* CdBi2S4 in Fd-3m, No. 227: ML-r2SCAN static dielectric constant κ 32
* Sr2YBiSe5 in C2/m, No. 12: ML-r2SCANh static dielectric constant κ 23
* Zn2OSe in P41212, No. 92: ML-r2SCAN static dielectric constant κ 11
* Sr2Pt3O8 in R-3m, No. 166: ML-r2SCAN static dielectric constant κ 9
* AgFe2Mo3O12 in P-1, No. 2: ML-r2SCAN+U, with HSE06's ε∞ static dielectric constant κ 11
* CsVF4·2H2O in C2/c, No. 15: ML-r2SCAN+U and HSE06 static dielectric constant κ 6.1
* Rb3SmO3 in C2/m, No. 12: ML-r2SCAN+U and HSE06 static dielectric constant κ 9
* Mg5HgS6 in C2/c: ML-r2SCAN static dielectric constant κ 21